Learned estimates of DFT results for possibly hypothetical materials:

[ML-r2SCAN meta-GGA] tetragonal Sc-Ag-Ga compound Sc4AgGa3 (space group P4/mmm): K_0 = 86 GPa
[ML-HSEsol] orthorhombic CuZn2O3 (copper zinc oxide) (space group Cmc2_1): predicted VBM–CBM gap = 2.53 eV
[ML-r2SCAN meta-GGA] monoclinic Ba6SrSc2Mo5Se18O6 (space group P2_1/c): shear modulus μ = 16.8 GPa
[ML-r2SCAN meta-GGA] rhombohedral Sc-Pd-Cu-Zn compound Sc4PdCu2Zn (space group R-3m): shear modulus μ = 42.8 GPa
[ML-r2SCAN+U] NiSbO2 (space group R-3m): predicted VBM–CBM gap = 0.00 eV
[ML-r2SCAN meta-GGA] Si0.76Al0.13B0.11O1.37N0.34 glass (remark: a learned potential made the glass): static dielectric constant ε_0 = 4.85
[ML-r2SCAN+rVV10] orthorhombic RbAgZrCl6 (rubidium silver zirconium chloride) (space group Imma): predicted VBM–CBM gap = 2.44 eV
[ML-r2SCAN meta-GGA] cubic MgO (magnesium oxide) (space group Fm-3m), Cl_O (remark: further charges may be stable): ε(0/−1) − E_v = 6.63 eV
[ML-HSE06 hybrid DFT] CrNpOS2 (space group C2/m): predicted VBM–CBM gap = 0.80 eV
[ML-r2SCAN+rVV10] rhombohedral Sb (antimony) (space group R-3m), isolated Au impurity: solution energy referenced to the solute's elemental chemical potential = 0.64 eV
[ML-HSE06 + spin-orbit coupling] Ge0.9375Si0.0625/Al0.125Ga0.875As0.8125Sb0.1875 heterojunction on Si0.53125Ge0.46875(001) (remark: this method failed a lab check): CBO (Al0.125Ga0.875As0.8125Sb0.1875 − Si0.0625Ge0.9375) = 0.03 eV
[ML-r2SCAN meta-GGA] glassy Fe53Ni34Al13 (remark: a learned potential made the glass): formation energy = -0.05 eV/atom